Properties predicted by machine learning.

1. SrZnBe₂F₈ (C2/m): ML-r²SCAN predicted band gap 6.71 eV
2. Y₈MnIn₃ (P6₃mc): ML-r²SCAN predicted band gap 0.00 eV
3. MgSc₄Co₂As₂ (P3m1): ML-r²SCAN predicted band gap 0.00 eV
4. Zr₅In₂CoNi₃Bi₈ (Pmm2): ML-r²SCAN predicted band gap 0.00 eV
5. PbGd₂Si₂S₈ (Cc): ML-r²SCAN predicted band gap 2.63 eV
6. ZrGaAlGe (R3m): ML-r²SCAN predicted band gap 0.00 eV
7. UTb2N4 (Pbam): ML-r²SCAN (remark: 4f levels left out) predicted band gap 1.23 eV
8. Ni₄CoO₈ (F-43m): ML-r²SCAN+U predicted band gap 0.10 eV
9. Mg₉In₉Co₃Ag₆Pd₇ (P-62m): ML-r²SCAN predicted band gap 0.00 eV
10. Be₃ZnCu₂O₆ (P3m1): ML-r²SCAN+U predicted band gap 1.10 eV
11. Ca₂Rh₃Si₅ (Ibam): ML-r²SCAN predicted band gap 0.00 eV
12. C5H4CdN2O5 (P21/c): ML-r²SCAN+rVV10 predicted band gap 3.29 eV
13. Ge₃₀H₂₈Te₂ (P-1): ML-r²SCAN+rVV10 predicted band gap 1.59 eV
14. Ba2Sr4Li3Sc3Si6 (R3): ML-r²SCAN predicted band gap 0.46 eV
15. Cu₂CrTe₄ (P-42m): ML-r²SCAN+rVV10 predicted band gap 0.00 eV
16. CuZrO₃ (Pc): ML-r²SCAN predicted band gap 0.77 eV
17. Ba2Sr3Li2Cu3S5F5 (P4/nmm): ML-r²SCAN+rVV10 predicted band gap 2.07 eV
18. RuZr2 (P-3m1): ML-r²SCAN predicted band gap 0.00 eV
19. Sm₄TiGa₃Fe₄Rh₆ (Cmce): ML-r²SCAN (remark: 4f levels left out) predicted band gap 0.00 eV
20. In₄SnSe₄ (Pa-3): ML-r²SCAN predicted band gap 1.32 eV
21. Ca₈Mg₂Si₅Rh₅ (P1): ML-r²SCAN predicted band gap 0.00 eV
22. Cs₄CuZn₃F₁₂ (P3): ML-r²SCAN+U predicted band gap 2.27 eV
23. Y₃CoGe₂ (Pnma): ML-r²SCAN predicted band gap 0.00 eV
24. ordered Sr₁.₂₅Ca₀.₇₅NF (P2₁): ML-r²SCANh predicted band gap 2.38 eV